Estimated by a model fitted to DFT

tetragonal GeO2 (100) on tetragonal CdGeAs2 (110) by surrogate r²SCAN+rVV10 -> work of separation 0.5 J/m2
α-W (111) on γ′-Cu3Al (100) by surrogate r²SCAN+rVV10 -> work of separation 3.8 J/m2
Im-3m Mo(100) on I-42m Cu2HgSiTe4(103) by surrogate r²SCAN+rVV10 (remark: this method failed a lab check: work of separation) -> work of separation 3.3 J/m2
cubic Ir (100) on tetragonal Cu2CdSiTe4 (103) by surrogate r²SCAN+rVV10 (remark: this method failed a lab check: work of separation) -> work of separation 3.2 J/m2